Q: What does ML-DFT (r2SCAN) give for ThNiBa2O6 (Fm-3m, no. 225) (remark: without LO-TO splitting)?
A: The top optical phonon is 693 cm⁻¹.